ML-r²SCAN predicts that LiV2SiO2 in P63/mmc has a ΔHf of -1.7 eV per atom.
ML-r²SCAN predicts that LiRhAsP in P63mc has a ΔHf of -0.6 eV per atom.
ML-r²SCAN gives Sr6Zn5Fe6Ni7 in I4/mmm a ΔHf of 0.0 eV per atom.
ML-r²SCAN+U gives CsGdMo2O8 in Pccm a ΔHf of -2.6 eV per atom.